Surrogate-model predictions

surrogate HSE06 run on α-Al2O3, sodium on the aluminum site paired with an extra, interstitial nickel atom (remark: shallow levels aren't counted) finished: 0/-1 level below the conduction band minimum = 4.23 eV
surrogate HSE06 run on diamond cubic Si (Fd-3m), one Bi atom in place of a host Si atom paired with Cu at an interstitial site at nearest-neighbour distance (remark: shallow levels aren't counted) finished: +2/+1 level below the conduction band minimum = 0.52 eV
ML-estimated HSE06 run on wurtzite ZnO, S-on-O substitution immediately neighbouring the Ca-on-Zn substitution (remark: shallow levels aren't counted) finished: transition level below conduction band (+3/+2) = 2.47 eV
estimated HSE06 run on zircon-type HfSiO4, W_Si substitutional defect paired with a single Ti atom replacing Hf at nearest-neighbour distance (remark: shallow levels aren't counted) finished: energy of the -3/-4 transition below the conduction band bottom = 0.21 eV
surrogate HSE06 run on 2H-WSe2 (P63/mmc), oxygen atom at an interstitial site beside a lanthanum atom occupying a tungsten site (remark: shallow levels aren't counted) finished: transition level below conduction band (+1/0) = 1.22 eV
ML-HSE06 run on monoclinic ZrO2 (P21/c), C_O-Co_i complex (remark: shallow levels aren't counted) finished: 0/-1 transition level relative to the CBM (downward) = 1.91 eV
ML-predicted HSE06 run on wurtzite AlN (P63mc), Fe at an interstitial site with the Ti_Al substitutional defect as its nearest neighbour (remark: shallow levels aren't counted) finished: transition level below conduction band (+2/+1) = 3.17 eV
surrogate HSE06 run on monoclinic HfO2, complex of the S_O substitutional defect and As on the Hf sublattice at nearest-neighbour separation (remark: shallow levels aren't counted) finished: ε(+5/+3) measured down from the conduction band edge = 4.31 eV
ML-estimated HSE06 run on 4H-SiC, F occupying one C site immediately neighbouring N substituting for Si (remark: shallow levels aren't counted) finished: transition level below conduction band (+1/0) = 1.08 eV
surrogate HSE06 run on bixbyite In2O3, nearest-neighbour pair of substitutional Ca on the In site and a single O interstitial (remark: shallow levels aren't counted) finished: ε(0/-1) measured down from the conduction band edge = 0.94 eV
ML-estimated HSE06 run on zinc-blende GaP (F-43m), selenium atom occupying a phosphorus site paired with a Na_i interstitial (remark: shallow levels aren't counted) finished: +2/0 level below the conduction band minimum = 0.15 eV
surrogate HSE06 run on beta-Si3N4, vacancy on the N sublattice and Ga at a site normally held by Si side by side (remark: shallow levels aren't counted) finished: ε(0/-1) measured down from the conduction band edge = 2.16 eV
ML-estimated HSE06 run on 2H-MoS2 (P63/mmc), N on S's site next to interstitial F (remark: shallow levels aren't counted) finished: -1/-2 transition level relative to the CBM (downward) = 0.73 eV
surrogate HSE06 run on anatase TiO2, 1NN complex of one Sb atom in place of a host Ti atom with an interstitial N atom (remark: shallow levels aren't counted) finished: transition level below conduction band (+1/0) = 1.25 eV